Surrogate-model predictions

Task: estimate the ML-HSE06 result for the Li_Al-Sn_Al pair in wurtzite AlN (remark: shallow levels aren't counted).
Answer: energy of the +1/0 transition above the valence band top 0.67 eV

Q: What does ML-estimated HSE06 give for the Cl-on-O substitution and one N atom in place of a host O atom on neighbouring sites in hexagonal La2O3 (remark: shallow levels aren't counted)?
A: The transition level above valence band (+1/0) is 2.19 eV.

Task: estimate the estimated HSE06 result for the Ga_i defect immediately neighbouring Y substituting for Ga in wurtzite GaN (remark: shallow levels aren't counted).
Answer: E(+3/+1) − E_VBM 2.32 eV

Task: estimate the ML-estimated HSE06 result for the Cu_i defect with Mo occupying one Hf site as its nearest neighbour in monoclinic HfO2 (remark: shallow levels aren't counted).
Answer: ε(+1/0) above the valence band maximum 4.13 eV

Task: estimate the surrogate HSE06 result for a single Be atom replacing Al paired with Br substituting for O at nearest-neighbour distance in θ-Al2O3 (remark: shallow levels aren't counted).
Answer: thermodynamic charge transition level (+1/0) from the valence band 1.04 eV

Task: estimate the ML-HSE06 result for the F_O substitutional defect immediately neighbouring the Ca_Zr substitutional defect in HfZrO4 (Pc) (an ordered alloy) (remark: shallow levels aren't counted).
Answer: transition level above valence band (-1/-3) 5.52 eV

Task: estimate the ML-estimated HSE06 result for C on Si's site next to Na on Si's site in alpha-quartz SiO2 (P3221) (remark: shallow levels aren't counted).
Answer: E(0/-1) − E_VBM 2.14 eV

Task: estimate the ML-predicted HSE06 result for the Cu interstitial with In on the Ga sublattice as its nearest neighbour in monoclinic Ga2O3 (remark: shallow levels aren't counted).
Answer: transition level above valence band (+2/+1) 1.87 eV

Task: estimate the ML-HSE06 result for the O_C substitutional defect in the first coordination shell of Sc substituting for C in diamond (C) (remark: shallow levels aren't counted).
Answer: ε(0/-1) − E_V 2.81 eV

Q: What does ML-predicted HSE06 give for a zirconium vacancy beside a vacant oxygen site in monoclinic ZrO2 (remark: shallow levels aren't counted)?
A: The transition level above valence band (0/-2) is 1.61 eV.

Q: What does surrogate HSE06 give for the Re_Si-Ta_Hf complex in hafnon (HfSiO4) (remark: shallow levels aren't counted)?
A: The transition level above valence band (+2/+1) is 3.78 eV.

Q: What does ML-estimated HSE06 give for a single K interstitial and the Mg-on-Y substitution side by side in bixbyite Y2O3 (remark: shallow levels aren't counted)?
A: The transition level above valence band (+1/0) is 0.68 eV.

Task: estimate the ML-estimated HSE06 result for the B_Si-Sc_C pair in 4H-SiC (remark: shallow levels aren't counted).
Answer: transition level for -1/-2 relative to the VBM 2.73 eV

Task: estimate the ML-HSE06 result for silver at a gallium site next to zirconium replacing a gallium atom in zinc-blende GaAs (remark: shallow levels aren't counted).
Answer: transition level above valence band (0/-1) 0.3 eV

Task: estimate the estimated HSE06 result for Sc on Si's site next to Sc on Si's site in β-Si3N4 (remark: shallow levels aren't counted).
Answer: -1/-2 level relative to the VBM 1.4 eV

Q: What does estimated HSE06 give for zinc replacing a tungsten atom next to a tungsten vacancy in tungstenite (WS2) (P63/mmc) (remark: shallow levels aren't counted)?
A: The location of ε(-1/-2) above the valence band edge is 0.79 eV.